## KV(SAs4)2 [C2/m]
ML-r2SCAN+U and HSE06 results
vibrational frequency with the highest IR intensity: 259 cm^-1